Sc3Mg4Al [Im-3m, No. 229] by ML-r2SCAN -> plasma frequency 3.32 eV
TbFe2Si2 [I4/mmm, No. 139] by ML-r2SCAN -> plasma frequency 4.05 eV
Mg3ZrZn4 [P4/mmm] by ML-r2SCAN -> plasma frequency 4.91 eV
Sr3Zr4ScPt24 [C2/m, No. 12] by ML-r2SCAN -> plasma frequency 2.93 eV
Hf2Al5CuSi3 [I4/m, No. 87] by ML-r2SCAN -> plasma energy in r2SCAN 4.37 eV
ordered Ag3In0.75Ga0.25 [P4/mmm, No. 123] by ML-r2SCAN -> plasma frequency 7.86 eV
Y5Mo [P4/mmm, No. 123] by ML-r2SCAN -> plasma frequency 2.45 eV
Ba2Pt2Mg [P4/mmm, No. 123] by ML-r2SCAN -> plasma frequency 3.35 eV